Estimates, from a fitted model

# ML-estimated band gap [electron volts]; ML-estimated thermal conductivity [W/(m K)]
SbSeF, 2.00, 1.6
C5.92Na0.08H9O3N7, 3.85, 2.5
Fe0.756Co0.294Sc0.01Si0.96H6O6, 3.39, 2.2
Zn3Sn0.05P1.95S8, 3.01, 2.0
InGeAsSe, 0.81, 4.5
Sr2Te2H10CBr2O11, 4.03, 0.9
Ga1.17Fe0.83O3, 2.39, 8
Ag0.2Ga0.05In2.05Te4Zn0.75, 1.07, 1.1
CaTeMo2O9 (P21, monoclinic), 3.29, 1.4
K2TaCuS4 (Fddd, orthorhombic), 2.93, 1.2
RbMn2Bi9Se16, 0.43, 0.74
CuS3.5InI, 1.72, 1.0
BaNdAgS3, 2.49, 1.0
Bi4Sn3O12 (I-43d), 3.40, 2.6
CoPdPt2S6, 0.71, 9
Na2Cr3O10 (P21/c, monoclinic), 2.04, 2.7